Estimated by a model fitted to DFT

wurtzite GaN, single Te atom replacing N directly beside the C-on-N substitution by estimated HSE06 -> binding energy of the complex formed via C_N(0) + Te_N(+1) → C_N–Te_N(+1) 0.81 eV
4H-SiC (P63mc), Au in place of one C atom paired with Sc at a Si site by ML-HSE06 -> binding energy at E_F = mid-gap 0.92 eV
argutite (GeO2), carbon at an oxygen site next to nitrogen in place of one oxygen atom by estimated HSE06 -> binding energy (positive if they attract) (C_O(-1) + N_O(-1) → C_O–N_O(-2)) -0.29 eV
bixbyite In2O3, Lu on In's site next to interstitial Co by surrogate HSE06 -> association energy for Lu_In(0) + Co_i(+2) → Lu_In–Co_i(+2) 0.07 eV